Neural-network predictions

When BaLi₂Mo₂Se₂S₄ in P6̄m2, hexagonal is calculated with ML-r²SCAN, the static ε_r is 13.8.

When FePtSbO₆ in R3̄, rhombohedral is calculated with ML-PBEsol+U, the static ε_r is 17.3.

We ran ML-r2SCAN and r2SCAN+rVV10 on ZnLaGaTeS₃ in P1̄, triclinic and found that its static ε_r is 13.5.

We ran ML-r2SCAN and r2SCAN+rVV10 on Ba₄SbAsO in R3, rhombohedral and found that its static ε_r is 22.2.

We ran ML-r2SCAN and HSE06 on zinc aluminum chromium sulfide (Zn₂AlCr₃S₈) in R3̄m, rhombohedral and found that its static ε_r is 10.2.

When cesium neodymium oxide (CsNdO₂) in P6₃/mmc, hexagonal is calculated with ML-r2SCANh, the static ε_r is 18.0.

When cobalt iron indium oxide (CoFeIn₂O₆) in P3m1, trigonal is calculated with ML-r2SCAN+U, with HSE06's ε∞, the static ε_r is 15.4.

When Gd₇GeIrO₈ in F4̄3m, cubic is calculated with ML-r²SCAN, the static ε_r is 25.1.